These calculated values have been blurred a little, so none is exact.

The approximate r²SCAN+rVV10 with HSE06 band edges value of the CBM of ZrS2 relative to SnSe for a zirconium disulfide/tin selenide heterobilayer (remark: unreliable, as it has next to no gap) is about -1.3 eV.
What does approximate HSE06 give for the pairing energy for neutral pair from neutral constituents (positive if bound) of a H(i)-V(In) pair in cubic In2O3? 2.41 eV.
The table lists the approximate HSE06 pairing energy for neutral pair from neutral constituents (positive if bound) for a V(O)-Sc(Hf) pair in ZrHfO4 (Pc, No. 7, an ordered alloy) as about 3.52 eV.
Turning to magnesium substituted for germanium or silicon at the interface of Si0.75Ge0.25 grown on Si(110) (1.19×10¹⁴ per cm²) (remark: another sort of site lies lower; the alloy is an ordered stand-in), the approximate HSE06 impurity energy at the interface relative to the Si interior amounts to about -0.33 eV.
